Task: estimate the ML-HSE06 hybrid DFT result for NaNiVO₄ in P4₁22.
Answer: static dielectric constant ε_0 10.0